Surrogate-model predictions

Ce(111) on Zr-ended CaZrO3(010) (orthorhombic perovskite structure) by estimated r2SCAN+rVV10 (remark: this method failed a lab check: a work of adhesion's change between two substrates) => interfacial work of separation 1.75 J m⁻²
R-3m Bi(01-12) on F-43m ZnTe(110) by estimated r2SCAN+rVV10 (remark: this method failed a lab check: work of separation) => interfacial work of separation 0.29 J m⁻²
P42/mnm MoO2(100)/Fm-3m DyH2(111) junction by estimated r2SCAN+rVV10 => interfacial work of separation 2.61 J m⁻²
Cmcm Hf3AlN(001)/I4/m Ga2Te5(121) junction by estimated r2SCAN+rVV10 (remark: this method failed a lab check: work of separation) => interfacial work of separation 2.51 J m⁻²